These calculated values have been blurred a little, so none is exact.

With exchange and correlation described by approximate DFT-HSE06, the transition level below conduction band (+2/+1) for Pt on Si's site next to interstitial Na in diamond cubic Si (Fd-3m) is about 0.6 eV.
As for In on Ga's site next to O on As's site in zinc-blende GaAs (F-43m), the binding energy (positive if they attract) (In_Ga(0) + O_As(+1) → In_Ga–O_As(+1)) with approximate DFT-r2SCAN comes out at 0.40 eV.
[approximate DFT-r2SCAN] The segregation energy per defect for the Ru(10-11) GB with O_Ru at the compressed site is -1.38 eV.
Q: What is the approximate DFT-HSE06 binding energy (positive if they attract) (between neutral defects) for a complex of a fluorine substitutional on oxygen and a nitrogen substitutional on oxygen in rhombohedral LaAlO₃? A: about 3.7 eV.
Density functional theory with approximate r²SCAN+rVV10 with HSE06 band edges puts the hole barrier from the lower sheet into the upper for a bilayer with InSe on top of phosphorene (remark: this method failed a lab check: barrier for holes) at 0.3 eV.
For vacancy-assisted diffusion of substitutional niobium on hafnium sites in monoclinic HfO₂ (q = -3), the approximate DFT-r2SCAN migration barrier (along [0 0 1]) is 2.92 eV.
For a complex of a tungsten substitutional on molybdenum and a hydrogen interstitial defect in 2H-MoS₂, we find the approximate DFT-HSE06 transition level below conduction band (+1/0) to be about 0.7 eV.
The approximate HSE06+SOC value of the hole barrier from the first layer into the second for the InP₀.₉₃₇₅As₀.₀₆₂₅/InP₀.₈₁₂₅As₀.₁₈₇₅ interface, pseudomorphic on AlAs₀.₅Sb₀.₅(001) is about 0.00 eV.
For a complex of a sulfur substitutional on oxygen and a tin substitutional on hafnium in baddeleyite-type HfO₂ (remark: the host may rearrange around S_O–Sn_Hf(+6); S_O–Sn_Hf(+6) may not be converged; the host may rearrange around S_O(+6); S_O(+6) may not be converged; a level of S_O–Sn_Hf may be missing), approximate PBE0 gives the binding energy (positive if they attract) (S_O(+6) + Sn_Hf(0) → S_O–Sn_Hf(+6)) as 1.02 eV.
The short answer is that the approximate r²SCAN+rVV10 with HSE06 band edges valence offset (film less substrate) for tetragonal SrTiN₂(001) on tetragonal InGaP₂(100) [zincblende (110)] is about -0.05 eV.
For tetragonal SnO₂(110) on cubic GaP(110), the conduction offset (film less substrate) expected from approximate r²SCAN+rVV10 with HSE06 band edges is about -1.58 eV.
With exchange and correlation described by approximate r²SCAN+rVV10, the work of separation for hexagonal Ho(0001)/cubic Mo₃Ga(111) is about 3.45 J/m².
In the case of BiTeBr on BiI3, the electron barrier from the lower sheet into the upper from approximate r²SCAN+rVV10 with HSE06 band edges is -0.5 eV.
The short answer is that the approximate HSE06+SOC electron barrier from the first layer into the second for the In₀.₁₈₇₅Ga₀.₈₁₂₅As₀.₈₇₅Sb₀.₁₂₅/Ga₀.₇₅In₀.₂₅As interface, pseudomorphic on AlP₀.₅₆₂₅Sb₀.₄₃₇₅(001) is about -0.34 eV.
Method: approximate DFT-HSE06; property: binding energy (positive if they attract) (Fermi level at mid-gap); structure: a complex of a chlorine substitutional on oxygen and a hafnium substitutional on aluminum in alpha-Al₂O₃ (R-3c, no. 167); value: about -0.69 eV.
Method: approximate DFT-HSE06; property: binding energy (positive if they attract) (Fermi level at the host's own trapped hole's level); structure: a complex of a lanthanum substitutional on zirconium and a tantalum substitutional on hafnium in ordered Hf₀.₅Zr₀.₅O₂ (Pc, no. 7, ordered mixed crystal) (remark: the host may rearrange around La_Zr–Ta_Hf(+2); the host may rearrange around La_Zr(+2)); value: about -0.1 eV.
Entry for Mg replacing Al or Ga at the interface of AlAs grown on GaAs(001) (1.56×10¹⁴ cm⁻²): approximate DFT-r2SCAN segregation energy (from the interior of GaAs) = 0.00 eV.
